Estimated by a model fitted to DFT

Q: What does ML-estimated HSE06 give for In on the Y site next to S substituting for O in cubic Y2O3 (remark: shallow levels aren't counted)?
A: The thermodynamic 0/-2 level above the valence band is 5.23 eV.

Q: What does ML-estimated HSE06 give for I on O's site next to Si on O's site in monoclinic HfO2?
A: The energy gain upon I_O(+1) + Si_O(+4) → I_O–Si_O(+5) is 0.37 eV.

Q: What does ML-HSE06 give for B on Zn's site next to Cl on O's site in wurtzite ZnO [P63mc]?
A: The pair binding energy for a Fermi level at the conduction band's bottom is -0.3 eV.

Q: What does estimated hybrid DFT (HSE06) give for an interstitial vanadium atom neighboring titanium incorporated on the zirconium sublattice in m-ZrO₂ (remark: shallow levels aren't counted)?
A: The (1+/2+) defect level above the top of the valence band is 2.99 eV.

Task: estimate the estimated HSE06 result for the Hf_Si-Zr_Si pair in sinoite (Si2N2O) (remark: shallow levels aren't counted).
Answer: transition level above valence band (+1/0) 0.17 eV

Task: estimate the estimated HSE06 result for Cu in place of one Ge atom next to interstitial Ni in alpha-quartz GeO2 [P3121].
Answer: energy released by the reaction Cu_Ge(-1) + Ni_i(0) → Cu_Ge–Ni_i(-1) 3.2 eV

Q: What does ML-estimated HSE06 give for the Fe_B-Li_B complex in hexagonal BN?
A: The binding energy with the Fermi level at the valence band's top is 1.04 eV.

Q: What does surrogate HSE06 give for O on the Si site paired with a Sb_Si substitution in silicon?
A: The neutral binding energy is 1.58 eV.

Q: What does ML-estimated HSE06 give for Se occupying one S site paired with a vacancy on the S sublattice at nearest-neighbour distance in bulk 2H-WS2?
A: The binding energy (positive if they attract) (Se_S(0) + v_S(0) → Se_S–v_S(0)) is 0.02 eV.

Q: What does ML-HSE06 give for Mg in place of one Si atom next to S on the Si site in 4H-SiC?
A: The neutral binding energy is 4.58 eV.

Q: What does surrogate HSE06 give for the nearest-neighbour configuration of the Li interstitial and the La_Hf substitutional defect in HfZrO4 [Pc] (an ordered alloy)?
A: The equilibrium binding energy at the host's own trapped hole's level is -0.02 eV.

Q: What does surrogate HSE06 give for the As_O-La_Al complex in alpha-Al2O3 [R-3c] (remark: shallow levels aren't counted)?
A: The ε(+3/+2) − E_V is 1.92 eV.

Q: What does surrogate HSE06 give for Hf at a Ga site beside As substituting for Ga in wurtzite GaN?
A: The charge-neutral pair binding energy is 0.45 eV.

Q: What does ML-predicted HSE06 give for C on As's site next to Mn on Al's site in zinc-blende AlAs (remark: shallow levels aren't counted)?
A: The ε(-1/-2) above the valence band maximum is 1.42 eV.

Task: estimate the estimated HSE06 result for the C_As-Hf_B complex in zinc-blende BAs.
Answer: binding energy (positive if they attract) (Fermi level at mid-gap) 1.23 eV

Q: What does ML-estimated HSE06 give for the 1NN complex of Zn occupying one Hf site with Zr occupying one Hf site in zircon-type HfSiO4?
A: The binding energy (positive if they attract) (Zn_Hf(-2) + Zr_Hf(0) → Zn_Hf–Zr_Hf(-2)) is 0.09 eV.

Q: What does surrogate HSE06 give for a nearest-neighbor pair of W at an In site and Be at an In site in cubic InP [F-43m]?
A: The association energy for Be_In(-1) + W_In(+3) → Be_In–W_In(+2) is 0.74 eV.

Task: estimate the estimated HSE06 result for F on O's site next to a vacancy of O in MgO [Fm-3m].
Answer: binding energy evaluated at mid-gap -0.42 eV

Q: What does ML-estimated HSE06 give for Al on Si's site next to Ga on O's site in zircon-type ZrSiO4?
A: The binding energy (positive if they attract) (Fermi level at mid-gap) is 0.82 eV.

Q: What does surrogate HSE06 give for Zr at a Zn site beside Li on the Zn site in InGaZnO4 [P2/m] (an ordered alloy)?
A: The defect-pair binding energy for Li_Zn(-1) + Zr_Zn(+2) → Li_Zn–Zr_Zn(+1) is 0.9 eV.

Q: What does ML-predicted HSE06 give for the Ba_Si-C_N pair in beta-Si3N4 [P63/m]?
A: The association energy for Ba_Si(-1) + C_N(-1) → Ba_Si–C_N(-2) is 0.02 eV.

Q: What does ML-predicted HSE06 give for rhenium at a molybdenum site next to interstitial manganese in 2H-MoS2 [P63/mmc] (remark: shallow levels aren't counted)?
A: The transition level above valence band (+1/0) is 1.07 eV.

Q: What does ML-predicted HSE06 give for the Zr_Ga-Zr_Ga complex in zinc-blende GaAs [F-43m] (remark: shallow levels aren't counted)?
A: The thermodynamic charge transition level (+2/+1) from the valence band is 1.23 eV.

Q: What does ML-estimated HSE06 give for F on the O sublattice as a nearest neighbour of Sb at a site normally held by Be in wurtzite BeO?
A: The binding energy associated with F_O(+1) + Sb_Be(-1) → F_O–Sb_Be(0) is 2.64 eV.

Task: estimate the ML-HSE06 result for a N interstitial beside substitutional Mg on the Si sublattice in quartz (SiO2) [P3221].
Answer: binding energy of the pair in charge state -1 3.04 eV

Task: estimate the ML-estimated HSE06 result for As on O's site next to B on Ga's site in beta-Ga2O3 [C2/m].
Answer: binding energy (positive if they attract) (As_O(+3) + B_Ga(0) → As_O–B_Ga(+3)) 1.71 eV

Q: What does surrogate HSE06 give for lutetium substituting for lanthanum paired with magnesium in place of one aluminum atom in rhombohedral perovskite LaAlO3?
A: The binding energy of the complex formed via Lu_La(+1) + Mg_Al(+1) → Lu_La–Mg_Al(+2) is 0.23 eV.

Task: estimate the estimated HSE06 result for Ga on Sn's site next to Sc on Sn's site in romarchite (SnO) (remark: shallow levels aren't counted).
Answer: E(0/-2) − E_VBM 0.52 eV

Task: estimate the ML-estimated HSE06 result for the As_N-Hf_Al pair in wurtzite AlN.
Answer: binding energy with the Fermi level at mid-gap 0.06 eV

Q: What does ML-predicted HSE06 give for tin on the indium site next to interstitial sodium in In0.5Ga0.5As, with In and Ga in alternate (001) planes (the real alloy is mostly random)?
A: The pair binding energy for a Fermi level at the conduction band's bottom is -0.35 eV.

Q: What does ML-estimated HSE06 give for N on Te's site next to interstitial Co in sphalerite-type CdTe?
A: The E_B (neutral) is 2.06 eV.

Q: What does surrogate HSE06 give for F on O's site next to Ti on Sn's site in rutile SnO2?
A: The neutral complex dissociation energy is 0.26 eV.